Machine-learning estimates, not calculations

{"formula": "rutile tin dioxide", "case": "(N(O) + Hᵢ) complex", "xc": "ML-estimated HSE", "binding energy of the complex for neutral defects (positive = bound) [eV]": 1.92}
{"formula": "α-quartz silica", "case": "(Sn(Si) + V(O)) complex", "xc": "ML-estimated HSE", "binding energy of the complex for Fermi level at the conduction band minimum (positive = bound) [eV]": 2.14}
{"formula": "aluminum arsenide", "case": "complex formed by sodium at an interstitial site and vanadium at an interstitial site", "xc": "ML-predicted HSE", "binding energy of the complex for (Naᵢ-vanadiumᵢ)•• formed from Naᵢ• + vanadiumᵢ• (positive = bound) [eV]": -0.12}
{"formula": "monoclinic hafnium oxide", "case": "(W(Hf) + W(Hf)) complex", "xc": "ML-HSE", "binding energy of the complex for (W(Hf)-W(Hf))•••• formed from W(Hf)•• + W(Hf)•• (positive = bound) [eV]": -0.59}